Q: What does ML-r2SCAN, quasi-harmonic to first order give for Fe2BeGeO4 [I-4]?
A: The mean linear thermal expansion coefficient at room temperature from r2SCAN is 6.1 ppm/K.

Task: estimate the ML-HSE06 + spin-orbit coupling result for the In0.5625Ga0.4375P/Ge heterojunction, pseudomorphic on Ge(001) (remark: this method failed a lab check).
Answer: valence band offset of In0.5625Ga0.4375P with respect to Ge -0.94 eV